Estimated by a model fitted to DFT

When H_int(-1) in GeO2 [P3121] (α-quartz) is calculated with ML-predicted HSE06, the hopping barrier for long-range diffusion is 0.63 eV.

When substitutional Mn on the Zr sublattice diffusing with a Zr vacancy, q = -1 in ZrO2 [P21/c] (monoclinic) is calculated with surrogate HSE06, the migration barrier is 2.83 eV.

When As substituting C and migrating via a C vacancy with charge -1 in SiC (4H) is calculated with estimated r2SCAN, the rate-limiting migration barrier is 3.94 eV.

When interstitially diffusing Au [+2] in HfZrO4 (ordered ferroelectric) is calculated with surrogate r2SCAN, the migration energy is 1.59 eV.

When boron migration by the interstitial mechanism in MgO [Fm-3m] (rock-salt, charge +1) is calculated with estimated r2SCAN, the rate-limiting migration barrier is 1.92 eV.

We ran ML-predicted r2SCAN on the +3 state of diffusing Ru interstitials in HfO2 (monoclinic) and found that its energy barrier for diffusion (excluding formation) is 3.42 eV.